Task: estimate the ML-r2SCAN result for La₆CO₅ in I4mm.
Answer: interband imaginary permittivity ε″ at 0.75 eV 7.5

Task: estimate the ML-r2SCAN result for Mo₂As₃N in Cm.
Answer: interband imaginary permittivity ε″ at 0.75 eV 15.8

Q: What does ML-r2SCAN give for VNi₄Pt in P2₁/m?
A: The interband imaginary permittivity ε″ at 0.75 eV is 89.

Task: estimate the ML-r2SCAN result for SrCaY2In4 in R-3m.
Answer: interband imaginary permittivity ε″ at 0.75 eV 17.4